Estimates, from a fitted model

For each compound: ML-estimated modulus of rigidity [GPa]; ML-estimated tensile modulus [GPa]; ML-estimated melting point [K]
MgCd2 is 18.9, 55, 716
rhombohedral Ce0.49Y0.51 [R-3m] is 16.4, 41.7, 1185
monoclinic CaH2SO5 [C2/c] is 21.8, 55, 907
KRuF5 is 13.1, 33.9, 732
monoclinic BaMgO6Si2 [C2/c] is 50.1, 122, 1657
Hf3SiC2 is 134, 320, 2973
Ba0.92Ni4Sb5.81Sn6.19 is 44.4, 113, 1069
V2PtC is 117, 295, 2106
Ca5CuSn3 is 27.2, 65, 1377
NbAgS2 is 36.1, 94, 1457
KScBr4 is 7.4, 19.3, 817
rhombohedral MnNi3.68Pd0.32Zn3 [R-3m] is 57, 152, 1302
MnGaCu2 is 42.7, 114, 1181
CeMo6 is 70, 192, 2154
BaGa2H14Ge2 is 13.8, 33.8, 487
Sc0.04Al0.76Co6.32W0.88 is 99, 263, 1547
SnP2 is 34.2, 83, 930
Al2Cu0.97N0.03 is 44.2, 119, 1034
BaGd2Au2O7 is 47.1, 120, 1747
RbSmTa4O12 is 72, 183, 2053
Ge0.95Si0.05 is 50, 117, 998
Sm2BaGa2O7 is 74, 185, 1870
FeCoNi0.64Cu0.36 is 63, 168, 1438
FeNi2Al is 56, 147, 1554
Mn3Al2(SeO4)3 [Ia-3d] is 53, 130, 1298
Mg3Sb0.7462As0.2487Bi0.995Te0.01 is 15.9, 41.2, 1163
Mg3Tl2Fe4P6O27 is 55, 142, 1308
Zn2Ta is 89, 231, 1604
SrCo2F8 is 21.3, 54, 964
HfCoGe is 88, 229, 1896
ZnTiNi2As2 is 53, 142, 1258
Mn3Ga2(GeO4)3 is 74, 184, 1687